# Properties predicted by machine learning for materials that may not exist (not first-principles results)

According to ML-r²SCAN with spin–orbit coupling, Ba3ScTe6Y [No. 167] has a valence-band spin splitting of 0.00 meV.